These calculated values have been blurred a little, so none is exact.

The predicted change in electron barrier height (ΔΦB,n) for P_Si at the a-Zr0.50Si0.50/Si contact (sample 2, plane 2, site 2, neighbours: 1 Zr, 4 Si), using approximate r2SCAN (VASP, relaxed), is about -0.13 eV.
Going by approximate r2SCAN (VASP, relaxed, k points: 4), the change in electron barrier height (ΔΦB,n) for the S-doped a-Ni0.50Ge0.50/Ge contact (sample 3, dopant on Ge site 2 in the film, coordination 2 Ni + 3 Ge) should be -0.14 eV.
The approximate HSE06 with spin–orbit coupling functional places the change in electron barrier height (ΔΦB,n) for substitutional S on Si site 8 of plane 4, with 4 Si nearest neighbors, in wide sample 7 of an amorphous Ti0.50Si0.50 contact to Si at -0.65 eV.
Approximate HSE06 (Ansatz, unrelaxed) | silicon contacted by amorphous Zr0.50Si0.50 (sample 3) with Ga in place of Si at site 1 of plane 3 (4 neighboring Si atoms) | change in electron barrier height (ΔΦB,n) | about 0.7 eV
The approximate HSE06 with spin–orbit coupling prediction for the change in electron barrier height (ΔΦB,n) of B for Ge in plane 4 (site 3, with 2 Ge and 2 Si as neighbours) at a contact of amorphous Ti0.50(Si,Ge)0.50 on Si0.5Ge0.5, sample 1 is about 0.7 eV.
Evaluating the change in electron barrier height (ΔΦB,n) for phosphorus substituted for germanium on the film side of the interface between amorphous Ti0.50(Si,Ge)0.50 and the Si0.5Ge0.5 substrate (sample 6, site 8, surrounded by 6 Ti and 1 Ge) with approximate r2SCAN (VASP, relaxed) gives 0.00 eV.
Turning to wide sample 6 of the Si0.5Ge0.5/amorphous Ti0.50(Si,Ge)0.50 junction with Ge replaced by B at site 6 of atomic plane 1 (neighbour shell of 1 Ti, 1 Ge and 2 Si), the approximate HSE06 with spin–orbit coupling change in electron barrier height (ΔΦB,n) amounts to about 0.03 eV.
According to approximate HSE06 with spin–orbit coupling, the change in electron barrier height (ΔΦB,n) for Se_Si at the a-Co0.50Si0.50/Si contact (sample 2, plane 2, site 4, neighbours: 1 Co, 4 Si) equals about -0.56 eV.
